ML estimates (not calculations):

With ML-r²SCAN, we obtain for Zr₆SiAs₂ (P-62m) a luminous transmittance of a 10 nm thick film of 25 %.

With ML-r²SCAN, we obtain for La6Pd5Si (Immm) a luminous transmittance of a 10 nm thick film of 30 %.

With ML-r²SCAN, we obtain for BaSr₂MnBi₆O₅ (I4/mmm) a luminous transmittance of a 10 nm thick film of 52 %.

With ML-r²SCAN+rVV10, we obtain for CaCu5-type SrPt₅ a luminous transmittance of a 10 nm thick film of 21 %.

Calculations on Ti₃GaMn₂ (P4/mmm) with ML-r²SCAN yield a luminous transmittance of a 10 nm thick film of 12 %.

Calculations on Ti₃V₃SiPd (I4/mmm) with ML-r²SCAN yield a luminous transmittance of a 10 nm thick film of 21 %.

Calculations on Cu₃SnS₄ (P-43m) with ML-r²SCAN yield a luminous transmittance of a 10 nm thick film of 69 %.

With ML-r²SCAN, we obtain for BaMgCu2Sn3Pd2 (Fmm2) a luminous transmittance of a 10 nm thick film of 30 %.

Calculations on CaIrSn (C2/m) with ML-r²SCAN yield a luminous transmittance of a 10 nm thick film of 30 %.

Calculations on CaAu₂Bi₂ (P4/mbm) with ML-r²SCAN+rVV10 yield a luminous transmittance of a 10 nm thick film of 21 %.

With ML-r²SCAN, we obtain for Ca4Zn2InAl (R-3m) a luminous transmittance of a 10 nm thick film of 32 %.

With ML-r²SCAN, we obtain for La₁₆Mg₃₂CrCo₇Ni₈ (P-3m1) a luminous transmittance of a 10 nm thick film of 26 %.